barium palladium oxide BaPd2O4 (space group I4_1/a), (1 0 0) surface plane by ML-DFT-r2SCAN => E_vac − EF 4.76 eV